Q: What does ML-DFT-r2SCAN give for LaMnCo₄C₄ (No. 123)?
A: The bulk modulus B_0 is 188 GPa.

Task: estimate the ML-r2SCAN+rVV10 result for BiInSnGeTe₆ (No. 146).
Answer: bulk modulus B_0 25 GPa